# Values estimated by a neural network for possibly hypothetical materials

When Co5La2Si4 (space group Fmmm, no. 69) is calculated with ML-DFT (r2SCAN), the real part of the relative permittivity at 633 nm is 3.8. When FeO8SbV2 (space group I-4m2, no. 119) is calculated with ML-DFT (r2SCAN), the absolute value of the hydrostatic piezoelectric charge coefficient is 0.20 pC/N. We ran ML-r2SCAN+rVV10 on Bi5NaSe8 (space group F-43m, no. 216) and found that its ZPE is 18.8 meV atom⁻¹. When Hf2PtZr (space group P4/mmm, no. 123) is calculated with ML-DFT (r2SCAN), the lowest-energy plasmon is 15.1 eV.